Machine-learning estimates, not calculations

{"compound": "LiNbO2(0001) [P6_3/mmc] with a ZnP2(001) [P4_32_12] overlayer", "method": "ML-estimated r²SCAN+rVV10", "work of separation [J m-2]": 0.6}
{"compound": "P4/mmm PdHg(101) on R-3 MgTiO3(10-14)", "method": "ML-estimated r²SCAN+rVV10", "remark": "this method failed a lab check: work of separation", "work of separation [J m-2]": 0.67}
{"compound": "Bi2GeO5(110) [Cmc2_1] with a Co2FeSi(100) [Fm-3m] overlayer", "method": "ML-estimated r²SCAN+rVV10", "remark": "this method failed a lab check: work of separation", "work of separation [J m-2]": 1.85}
{"compound": "TaRu(111) [P4/mmm] with an Au(110) [Fm-3m] overlayer", "method": "ML-estimated r²SCAN+rVV10", "work of separation [J m-2]": 4.07}
{"compound": "LaSn3(100) [Pm-3m] with a Nb2Se(001) [C2/m] overlayer", "method": "ML-estimated r²SCAN+rVV10", "work of separation [J m-2]": 1.22}
{"compound": "CuGaO2(01-12) [R-3m] with a LaS(100) [Fm-3m] overlayer", "method": "ML-estimated r²SCAN+rVV10", "remark": "this method failed a lab check: work of separation", "work of separation [J m-2]": 1.1}
{"compound": "KErS2(0001) [R-3m] with a Zr5Te4(100) [I4/m] overlayer", "method": "ML-estimated r²SCAN+rVV10", "remark": "this method failed a lab check: work of separation", "work of separation [J m-2]": 0.23}
{"compound": "Im-3m Cs(100) on F-43m TmNiSb(110)", "method": "ML-estimated r²SCAN+rVV10", "remark": "this method failed a lab check: work of separation", "work of separation [J m-2]": 0.8}
{"compound": "R-3m NaYS2(0001) on P21/c HfO2(10-1)", "method": "ML-estimated r²SCAN+rVV10", "work of separation [J m-2]": 0.56}
{"compound": "MgBe2N2(0001) [P-3m1] with a C(0001) [P6_3/mmc] overlayer", "method": "ML-estimated r²SCAN+rVV10", "remark": "this method failed a lab check: work of separation", "work of separation [J m-2]": 0.4}
{"compound": "Ba2NF(0001) [R-3m] with a Zr2InN(0001) [P6_3/mmc] overlayer", "method": "ML-estimated r²SCAN+rVV10", "remark": "this method failed a lab check: work of separation", "work of separation [J m-2]": 1.34}
{"compound": "CuInS2(101) [I-42d] with an Ag(110) [Fm-3m] overlayer", "method": "ML-estimated r²SCAN+rVV10", "remark": "this method failed a lab check: work of separation", "work of separation [J m-2]": 1.26}
{"compound": "R-3c AlF3(10-14) on F-43m BeS(100)", "method": "ML-estimated r²SCAN+rVV10", "work of separation [J m-2]": 0.97}
{"compound": "P4/nmm ZrSiS(001) on Im-3m Fe(100)", "method": "ML-estimated r²SCAN+rVV10", "work of separation [J m-2]": 1.8}
{"compound": "Pnna SnWO4(010) on P-3m1 ZrS2(0001)", "method": "ML-estimated r²SCAN+rVV10", "work of separation [J m-2]": 0.21}
{"compound": "NaTmS2(10-14) [R-3m] with a Hf2S(0001) [P6_3/mmc] overlayer", "method": "ML-estimated r²SCAN+rVV10", "remark": "this method failed a lab check: work of separation", "work of separation [J m-2]": 2.02}